Machine-learning estimates, not calculations

monoclinic HfZrO4 (No. 7), H_i-Si_Zr associate, atomically ordered alloy by ML-HSE -> pair binding energy (positive means attraction) for neutral pair from neutral constituents 1.08 eV
monoclinic HfO2, P_O-Mg_Hf associate by estimated HSE -> pair binding energy (positive means attraction) for neutral pair from neutral constituents 4.32 eV
3C-GaP, Hf_Ga-Ge_Ga associate by ML-predicted HSE -> pair binding energy (positive means attraction) for p-type limit, EF = Ev -0.31 eV
cubic InP (No. 216), N_i-Cl_i associate by ML-estimated HSE -> pair binding energy (positive means attraction) for neutral pair from neutral constituents 1.35 eV
wurtzite AlN (No. 186), Cl_i-Si_N associate by ML-HSE -> pair binding energy (positive means attraction) for neutral pair from neutral constituents 2.71 eV
rocksalt MgO, Ga_Mg-Cl_O associate by surrogate HSE -> pair binding energy (positive means attraction) for (Cl_O-Ga_Mg)•• from Cl_O• + Ga_Mg• -0.33 eV
cubic Y2O3, Sr_Y-Mg_Y associate by ML-estimated HSE -> pair binding energy (positive means attraction) for EF = Ev + Eg/2 -0.09 eV
monoclinic ZrO2, Ni_i-Ni_Zr associate by surrogate HSE -> pair binding energy (positive means attraction) for neutral pair from neutral constituents 3.97 eV
4H-SiC (No. 186), Pt_C-B_Si associate by surrogate HSE -> pair binding energy (positive means attraction) for (B_Si-Pt_C)′′ from B_Si′ + Pt_C′ 0.74 eV
diamond cubic Si (Fd-3m), Pd on Si's site next to Pt on Si's site by ML-predicted HSE -> pair binding energy (positive means attraction) for (Pd_Si-Pt_Si)•• from Pd_Si• + Pt_Si• 0.8 eV
h-BN (P63/mmc), I on N's site next to Y on B's site by surrogate HSE -> pair binding energy (positive means attraction) for (I_N-Y_B)• from I_N• + Y_B× 2.11 eV
ZB GaAs, Te_As-Sb_Ga associate by ML-estimated HSE -> pair binding energy (positive means attraction) for (Sb_Ga-Te_As)• from Sb_Ga•• + Te_As• + 2 e⁻ -0.14 eV
theta-Al2O3 (C2/m), Ca on Al's site next to Te on O's site by estimated HSE -> pair binding energy (positive means attraction) for n-type limit, EF = Ec 0.32 eV
beta-Ga2O3, Hf_Ga-Br_O associate by ML-HSE -> pair binding energy (positive means attraction) for neutral pair from neutral constituents -0.82 eV
2H-MoS2 (P63/mmc), As on S's site next to interstitial O by ML-HSE -> pair binding energy (positive means attraction) for neutral pair from neutral constituents 0.19 eV
bixbyite In2O3, V_In-V_In associate by ML-HSE -> pair binding energy (positive means attraction) for EF = Ev + Eg/2 1.31 eV
α-quartz SiO2 (P3221), interstitial F next to interstitial K by ML-estimated HSE -> pair binding energy (positive means attraction) for neutral pair from neutral constituents 6.95 eV
diamond-cubic Ge, Sn_Ge-Au_Ge associate by estimated HSE -> pair binding energy (positive means attraction) for neutral pair from neutral constituents 0.18 eV
zincblende SiGe, N_i-Zn_Si associate, atomically ordered alloy by ML-estimated HSE -> pair binding energy (positive means attraction) for (Zn_Si-N_i)× from Zn_Si′ + N_i• 0.89 eV
alpha-GaN, Te_N-Si_N associate by estimated HSE -> pair binding energy (positive means attraction) for (Si_N-Te_N)••• from Si_N• + Te_N•• 0.58 eV
beta-Si3N4, Ti_Si-Sn_Si associate by estimated HSE -> pair binding energy (positive means attraction) for (Sn_Si-Ti_Si)′′ from Sn_Si′′ + Ti_Si× 0.45 eV
cubic C (No. 227), Re_C-As_C associate by ML-predicted HSE -> pair binding energy (positive means attraction) for neutral pair from neutral constituents 2.77 eV
B4 ZnO, H_i-Hf_Zn associate by ML-predicted HSE -> pair binding energy (positive means attraction) for n-type limit, EF = Ec -0.4 eV
2H-WS2 (No. 194), Zr_W-Se_S associate by estimated HSE -> pair binding energy (positive means attraction) for (Se_S-Zr_W)′ from Se_S× + Zr_W′ 0.05 eV